Task: estimate the ML-r2SCAN with HSE06 band edges result for InP(110) with a HfNi₂Ga overlayer (remark: this method failed a lab check).
Answer: Schottky barrier to the conduction band 0.22 eV

Task: estimate the ML-r2SCAN with HSE06 band edges result for GaN(10-10) with a ScPt₃ overlayer (remark: this method failed a lab check).
Answer: Schottky barrier to the conduction band 1.04 eV